Surrogate-model predictions

With estimated HSE06 hybrid DFT, we obtain for the Co-Al pair (Coᵢ–Al_C) in 3C-silicon carbide (#216) a pairing energy ((Al_C-Coᵢ)⁺³ from Al_C⁺¹ + Coᵢ⁺², positive means attraction) of 0.29 eV.
With ML-HSE06 hybrid DFT, we obtain for the Na-F pair (NaHf–FO) in orthorhombic hafnium oxide (#29) a pairing energy ((F_O-Na_Hf)⁺¹ from F_O⁺¹ + Na_Hf⁰, positive means attraction) of 0.73 eV.
With ML-predicted HSE06 hybrid DFT, we obtain for the Re-C pair (ReGa–CGa) in wurtzite gallium nitride (#186) a pairing energy (Fermi level at the valence band maximum, positive means attraction) of -0.48 eV.
Calculations on the vacancy-Sr pair (VIn–SrIn) in zinc-blende indium phosphide with ML-HSE06 hybrid DFT yield a pairing energy ((Sr_In-V_In)⁻² from Sr_In⁻¹ + V_In⁻¹, positive means attraction) of 0.37 eV.
With ML-estimated HSE06 hybrid DFT, we obtain for the Fe-F pair (Feᵢ–Fᵢ) in alpha-alumina (#167) a pairing energy (Fermi level at the conduction band minimum, positive means attraction) of 0.41 eV.
Calculations on the N-Fe pair (NO–FeIn) in cubic indium oxide with estimated HSE06 hybrid DFT yield a pairing energy ((Fe_In-N_O)⁺² from Fe_In⁰ + N_O⁺², positive means attraction) of 1.24 eV.
With ML-predicted HSE06 hybrid DFT, we obtain for the F-F pair (Fᵢ–Fᵢ) in cubic zinc selenide a pairing energy (Fermi level in the middle of the gap, positive means attraction) of -0.2 eV.
With surrogate HSE06 hybrid DFT, we obtain for interstitial Na next to interstitial O in alpha-quartz SiO2 (P3221) a pairing energy ((Naᵢ-Oᵢ)⁺¹ from Naᵢ⁺¹ + Oᵢ⁰, positive means attraction) of 0.22 eV.
With ML-estimated HSE06 hybrid DFT, we obtain for the N-Cu pair (Nᵢ–Cuᵢ) in diamond cubic silicon (#227) a pairing energy ((Cuᵢ-Nᵢ)⁰ from Cuᵢ⁺¹ + Nᵢ⁻¹, positive means attraction) of 1.48 eV.
With ML-HSE06 hybrid DFT, we obtain for the Li-Cl pair (Liᵢ–Cl_O) in monoclinic gallium oxide a pairing energy ((Cl_O-Liᵢ)⁺² from Cl_O⁺¹ + Liᵢ⁺¹, positive means attraction) of -0.35 eV.
With surrogate HSE06 hybrid DFT, we obtain for the Ti-Be pair (TiZr–BeZr) in baddeleyite (zirconia) a pairing energy ((Be_Zr-Ti_Zr)⁰ from Be_Zr⁰ + Ti_Zr⁰, positive means attraction) of 0.42 eV.
Calculations on the Na-Be pair (NaB–BeB) in hexagonal boron nitride with ML-HSE06 hybrid DFT yield a pairing energy ((Be_B-Na_B)⁻¹ from Be_B⁻¹ + Na_B⁰, positive means attraction) of 0.92 eV.
Calculations on the Zn-Ti pair (ZnGa–TiGa) in zinc-blende gallium arsenide (#216) with estimated HSE06 hybrid DFT yield a pairing energy ((Ti_Ga-Zn_Ga)⁻¹ from Ti_Ga⁰ + Zn_Ga⁻¹, positive means attraction) of 0.04 eV.